These calculated values have been blurred a little, so none is exact

[approximate HSE06] ferroelectric orthorhombic HfO2, nearest-neighbor pair of N replacing an O atom and Al substituting for Hf: binding energy (positive if they attract) (Al_Hf(-1) + N_O(+2) → Al_Hf–N_O(+1)) = 1.65 eV